A fitted model's guesses:

Formula & Space group & System & Functional & Result \\
\hline
Zr2NiGe3 (13-1) & Cm & - & ML-RPBE & RPBE E_ad(CO) -1.47 eV \\
TmYSi (001) & P4/nmm & - & ML-BEEF-vdW, on RPBE's structures & BEEF-vdW nitrogen adsorption energy E_ads -1.60 eV \\
Y4SiSe3 & Pm-3m & (111) surface & ML-RPBE & RPBE adsorption energy of O -1.95 eV \\
Y2Lu2Mg4GeO12 (001) & P21/m & - & an ML model of the study of adsorption in HSE06 (starting from r2SCAN's structures) & adsorption energy E_ads of H2O calculated with the HSE06 hybrid functional -0.97 eV \\
CrPt (112) & P4/mmm & - & ML-DFT-r2SCAN & meta-GGA (r2SCAN) adsorption energy for *O -1.00 eV \\
Mn6Co8P4OsRh (0001) & R-3m & - & ML-DFT-r2SCAN & meta-GGA (r2SCAN) adsorption energy for *H -0.69 eV \\
Co2Cu4Pd6Pt3 (001) & I4/mmm & - & ML-DFT-r2SCAN & ΔE_CH3* (r2SCAN) 0.68 eV \\
Sc4AlC3 (101) & Pc & - & ML-DFT-r2SCAN & meta-GGA (r2SCAN) adsorption energy for *S -3.55 eV \\
GdNi2 (110) & Imma & - & ML-RPBE & RPBE adsorption energy of Cl -2.30 eV \\
Ge2Te8MoPd5 & P-62m & (10-10) surface & ML-RPBE & RPBE adsorption energy of H -0.07 eV \\
ordered Hf0.5Zr0.5O (110) & P4/mmm & - & ML-RPBE & RPBE adsorption energy of N -2.01 eV \\
Fr2Pd3Ga2 (10-2) & P21/c & - & an ML model of the study of adsorption in HSE06+D4 (starting from r2SCAN's structures) & hydrogen adsorption energy E_ads at the HSE06-D4 level -0.42 eV \\
CaSc2Se4 & Fd-3m & (211) surface & ML-RPBE & RPBE E_ad(CO) -0.46 eV \\
Pd2GeSi & Pmn21 & (010) surface & an ML model of the study of adsorption in HSE06+D4 (starting from r2SCAN's structures) & energy of adsorption of CO from the D4-corrected HSE06 hybrid functional -0.76 eV \\
Cu2AlSn (010) & Pmn21 & - & an ML model of the study of adsorption in HSE06+D4 (starting from r2SCAN's structures) & hydrogen adsorption energy E_ads at the HSE06-D4 level -0.20 eV \\
PbAl2O4 (100) & Pna21 & - & ML-RPBE & RPBE adsorption energy of N 2.05 eV \\